# Output of a DFT surrogate for known or invented materials

ML-r²SCAN run on tetragonal MnFe₂CuSi₆ (space group P-4c2), at 300 K finished: isotopically pure lattice thermal conductivity = 6.9 W/(m·K)
ML-HSE06 with spin–orbit coupling run on Hg₀.₂₅Mg₀.₇₅S₀.₃₇₅Se₀.₃₁₂₅Te₀.₃₁₂₅/Ga₀.₆₈₇₅Al₀.₃₁₂₅Sb heterojunction, pseudomorphic on InAs(001) (remark: this method failed a lab check) finished: valence band discontinuity ΔEv (positive if higher in Hg₀.₂₅Mg₀.₇₅S₀.₃₇₅Se₀.₃₁₂₅Te₀.₃₁₂₅) = -1.39 eV
ML-r2SCAN+rVV10 run on amorphous boron silicon titanium aluminum oxide (Si/(B+Si+Ti+Al) = 0.32, Ti/(B+Si+Ti+Al) = 0.13, Al/(B+Si+Ti+Al) = 0.06) (remark: a learned potential made the glass) finished: density ρ = 2.23 g/cm³
ML-r²SCAN run on amorphous ZrO₂ with a Lu₃Ga metal gate (remark: a learned potential made the glass) finished: work per unit area to separate the interface without relaxation = 4.58 J m⁻²
ML-r²SCAN run on In3GaSn (space group P21/m) finished: G = 9.0 GPa
ML-HSE06 run on monoclinic Zr₂Ag₃ (space group P2₁/m) finished: predicted energy band gap = 0.00 eV
ML-r2SCAN+rVV10 run on NbIBr2Cl (space group C2/m) finished: electron band mass = 2.68 m_e
ML-r2SCAN+rVV10 with HSE06 band edges run on Immm Rb2PtS2(001) on Cmcm Ta3N5(110) finished: valence band discontinuity ΔEv (positive if higher in Rb₂PtS₂) = 1.50 eV
ML-HSE06 run on orthorhombic LiLaGeO₄ (space group Pbcn) finished: optical dielectric constant = 3.37
ML-r2SCAN+rVV10 run on hexagonal antimony (space group P6₃/mmc), isolated Nb solute atom finished: solution energy relative to the elemental solute = 1.56 eV
ML-r²SCAN run on rhombohedral Co₃B₆RuW₂ (space group R3m) finished: predicted energy band gap = 0.00 eV
ML-r2SCAN+rVV10 with HSE06 band edges run on P4/nmm NdOBr(001) on P3121 BaZnO2(10-10) (remark: 4f levels left out) finished: valence band discontinuity ΔEv (positive if higher in NdOBr) = -1.40 eV
ML-r2SCAN+rVV10 run on bilayer InTe (remark: this method failed a lab check) finished: ideal work of separation = 0.229 J m⁻²
ML-r2SCAN with HSE06 band edges run on orthorhombic FeAlTiO₅ (space group Cmc2₁), Fe vacancy defect (Vac_{Fe}), in the growth that favours it most (remark: further charges may be stable) finished: ΔHf (EF = E_VBM + Eg/2) = 3.44 eV
ML-PBE0 run on triclinic Ba₃Ge₆O₇(CN₂)₂N₄ (space group P1) finished: static εr = 9.9
ML-HSE06 run on monoclinic TaSbS₅ (space group C2/c) finished: static εr = 24.4